Every entry in this file is a machine-learned estimate of what the listed functional would return, not a calculated or measured result. Some random noise has been added.

This section concerns the nearest-neighbour pair of substitutional Mg on the Sn site and one Cu atom in an interstitial position in SnO2, whose defect-pair binding energy (all species neutral, positive for attraction) in estimated HSE06 is about 3.5 eV.
Our estimated HSE06 estimate of the pairing energy (isolated neutral defects minus neutral pair, positive if bound) for the Zn monovacancy next to the Na-on-Zn substitution in zinc-blende ZnS is 1.3 eV.
According to estimated HSE06, the binding energy (energy released when two neutral defects form a neutral pair) for an interstitial Ti atom paired with interstitial C at nearest-neighbour distance in 3C-SiC equals about 1.7 eV.
If estimated HSE06 is used for a pair of adjacent defects in Y2O3 comprising one Pt atom in an interstitial position and interstitial Zr, the resulting pair binding energy (energy of the isolated neutral defects minus that of the neutral pair) is 2.5 eV.
Within estimated HSE06, the neutral complex binding energy for the 1NN complex of one B atom in an interstitial position with Si on the N sublattice in AlN (P63mc) comes to about 5.7 eV.
The pair binding energy (neutral charge states, negative if unbound) that estimated HSE06 assigns to wurtzite ZnO containing Br occupying one O site and an interstitial H atom as nearest neighbours is -0.5 eV.
At the estimated HSE06 level, the pair binding strength (energy by which the neutral pair lies below its separate neutral constituents) for a complex of the C_i defect and P substituting for N at nearest-neighbour separation in bulk hexagonal BN is 3.5 eV.
This section concerns a single vanadium interstitial directly beside Zn at a site normally held by Sc in bixbyite Sc2O3, whose neutral-state binding energy in estimated HSE06 is 5.0 eV.
Q: What is the estimated HSE06 defect binding energy (pair and separate parts all uncharged, positive means bound) for the Zn_i defect adjacent to the Mo_i defect in zinc-blende GaP? A: 0.8 eV.
The short answer is that the estimated HSE06 defect-defect binding energy for the Re-on-Al substitution immediately neighbouring C on the Al sublattice in AlAs (F-43m) (remark: all defects neutral) is 0.7 eV.
For one Si atom in place of a host Ti atom immediately neighbouring Ta at an interstitial site in TiO2 (I41/amd) (remark: all defects neutral), the defect-defect binding energy expected from estimated HSE06 is about 0.69 eV.
In estimated HSE06, the pair binding energy (energy of the isolated neutral defects minus that of the neutral pair) associated with one B atom in place of a host Al atom adjacent to Nb occupying one Al site in θ-Al2O3 is 1.5 eV.
As for one W atom in an interstitial position with an extra Au atom between lattice sites as its nearest neighbour in ZnSe (F-43m), the pairing energy (isolated neutral defects minus neutral pair, positive if bound) with estimated HSE06 comes out at 1.1 eV.
Property: pair binding energy (energy of the isolated neutral defects minus that of the neutral pair); system: O at an interstitial site next to P on the O sublattice in GeO2 (P42/mnm); estimated HSE06 value: 3.09 eV.
Our estimated HSE06 estimate of the binding energy for BN (F-43m) with one Sc atom in an interstitial position sitting right next to F on the N sublattice (remark: all defects neutral) is 3.21 eV.
Estimated HSE06 puts the complex binding energy (sum of the two neutral formation energies minus that of the neutral pair) for a defect pair in bixbyite Y2O3 with Zr at a site normally held by Y next to Ga on the Y sublattice at 0.5 eV.
For reference, the estimated HSE06 binding energy (cost of moving the two defects far apart, all species neutral) for the 1NN complex of an extra Zr atom between lattice sites with Zr substituting for Sn in litharge-type SnO is -0.24 eV.
